Ge4MoS6 (space group Cc) by ML-r²SCAN+rVV10 and r²SCAN → maximum longitudinal g coefficient 107 mV m/N
NiCa2F6 (space group P42/mnm) by ML-r²SCAN+U → highest spin moment in any atom-centred sphere 1.77 μB